None of the values below was calculated or measured; each is a machine-learned estimate of what the named method would yield. Some random noise has been added.

Next is a cobalt-for-tungsten substitution neighboring a selenium-for-sulfur substitution (Co_W–Se_S) in tungstenite (tungsten disulphide) (P6_3/mmc, No. 194), where ML-predicted HSE06 puts the binding energy (positive if they attract) (between neutral defects) at about 0.2 eV.
The predicted pair binding energy (positive means attraction) for neutral pair from neutral constituents for a nickel-for-zinc substitution neighboring a sulfur interstitial (Ni_Zn–S_i) in zinc blende ZnS (F-43m), using ML-predicted HSE06, is 2.73 eV.
In ML-predicted HSE06, the complex binding energy for neutral defects (energy cost of separating the pair) associated with the Cl interstitial paired with Cl on the O site (Cl_i–Cl_O) in A-lanthanum(III) oxide is about 3.0 eV.
We consider B-ended TaB<sub>2</sub>(0001) coated with Tl(0001), with an amount of oxygen equivalent to 0.57 ML at the boundary (remark: not checked against measurements), for which the ML-predicted r²SCAN work of separation (relaxed separated slabs minus the joined interface, per unit area, with the impurity on its preferred side) is about 0.90 J/m^2.
